Machine-learning estimates, not calculations

* barium(110)/wurtzite-structured gallium nitride (10−10) stack: estimated r²SCAN+rVV10 (remark: this method failed its lab check) work of separation 1.7 J/m²